# Machine-learning estimates (not simulated directly)

crystal & theory & valence band discontinuity ΔE$_{v}$ (positive if higher in the film) [eV] \\
\hline
P63/mmc MoS2(0001) on F-43m GaP(111)B & ML-r2SCAN+rVV10 with HSE06 band edges & -0.67 \\
FeP$_{2}$(010) with an IrF$_{3}$(01$\bar{1}$2) overlayer & ML-r2SCAN+rVV10 with HSE06 band edges & 0.37 \\